Estimates, from a fitted model

For each compound: ML-estimated elastic constant C12 [GPa]; ML-estimated bulk modulus [GPa]
K4Mn6Al3As3S20, 17.7 26
Ge0.74Sn0.26, 35.8 67
Nd6Te9S4, 42.1 60
Ga2Mg3Si3O12, 110 160
cobalt(III) oxide (Co2O3), 163 240
LaSe2F15, 7.8 13
BaNi4Ge2.85Si0.15, 72 90
Al4NiNd2Ge2, 61 90
Nb0.3Mn0.7, 31.2 170
Mo2Cr3Mg2N7, 145 220
Ti2Ce2O7, 113 160
Rb3B2Br9, 7.8 9
Mn2.43Fe0.47Ca0.12Al1.93Cr0.05Si3O12, 110 180
Gd2Se2S7, 20.7 41
La1.8Zr0.2C2.931, 65 90
Sc0.97Gd0.03AuSn, 68 90
Cd5P3O12F, 67 100
CoP2H4O4, 26.7 29
Ni2HoB2Ge, 126 170
BaSe6, 14.5 19
RbMgBr3, 12.3 18
InPr2I3Br6, 13.9 19
tin tetrachloride (SnCl4) [No. 205], 4.08 7.8
TiAl6Fe3O14, 160 200